{"formula": "cubic gold (110) contact on tetragonal magnesium germanium phosphide (110)", "xc": "ML-r2SCAN+rVV10 with HSE06 band edges", "remark": "this method failed a lab check", "Schottky barrier to the conduction band [eV]": 1.06}
{"formula": "hexagonal pentatitanium trisilicide (0001) contact on cubic cadmium telluride (110)", "xc": "ML-r2SCAN+rVV10 with HSE06 band edges", "remark": "this method failed a lab check", "Schottky barrier to the conduction band [eV]": 0.06}
{"formula": "Pm-3m YB6(111) on P-3m1 Ge2Sb2Te5(0001)", "xc": "ML-r2SCAN+rVV10 with HSE06 band edges", "remark": "this method failed a lab check", "Schottky barrier to the conduction band [eV]": -0.13}
{"formula": "hexagonal cobalt (0001) contact on orthorhombic BiGaO₃ (001)", "xc": "ML-r2SCAN+rVV10 with HSE06 band edges", "remark": "this method failed a lab check", "Schottky barrier to the conduction band [eV]": 0.80}
{"formula": "cubic copper (111) contact on monoclinic arsenic triselenide (010)", "xc": "ML-r2SCAN+rVV10 with HSE06 band edges", "remark": "this method failed a lab check", "Schottky barrier to the conduction band [eV]": 1.03}
{"formula": "tetragonal diiron boride (101) contact on monoclinic alumina (100)", "xc": "ML-r2SCAN+rVV10 with HSE06 band edges", "remark": "this method failed a lab check", "Schottky barrier to the conduction band [eV]": 2.24}
{"formula": "rhombohedral LiPb (101̄1) contact on cubic lead selenide (100), lattice match 2", "xc": "ML-r2SCAN+rVV10 with HSE06 band edges", "remark": "this method failed a lab check", "Schottky barrier to the conduction band [eV]": -0.47}
{"formula": "hexagonal molybdenum phosphide (0001) contact on cubic barium fluoride (110), lattice match 2", "xc": "ML-r2SCAN+rVV10 with HSE06 band edges", "remark": "this method failed a lab check", "Schottky barrier to the conduction band [eV]": 2.15}